Machine-learning estimates for known or invented materials

orthorhombic AuNd6Ni2 [Immm, no. 71] | ML-r2SCAN meta-GGA | crystal binding energy relative to isolated atoms 4.43 eV atom⁻¹
Fm-3m Al(111) on P4/mmm PdHg(101), fit 2 | ML-r2SCAN+rVV10 | Φ(Al) − Φ(PdHg) -0.59 eV
tetragonal Ho3LiSe4 [I4/mmm, no. 139] | ML-r2SCAN meta-GGA | ρλ product along the least favorable axis 29.5 ×10⁻¹⁶ Ω m²
orthorhombic NaNiPaSe3 [Cmcm, no. 63] | ML-r2SCAN meta-GGA | ΔE to next CB 0.00 eV
monoclinic Ag2Al3Ni3O12Pd4 [P2/m, no. 10] | ML-HSE06 hybrid DFT | ρ_calc 6.95 g cm⁻³
tetragonal Mo2O8SmY [I-4, no. 82] | ML-r2SCAN+U | zone-center wavenumber ν_LO of the highest longitudinal mode 843 cm⁻¹
orthorhombic MgO5Se2 [Cmcm, no. 63] | ML-r2SCAN+U | elastic constant C66 21.8 GPa
Ca3PN (100)/CaMg2Bi2 (0001) heterostructure | ML-r2SCAN+rVV10 with HSE06 band edges | conduction band step from CaMg2Bi2 to Ca3PN 0.38 eV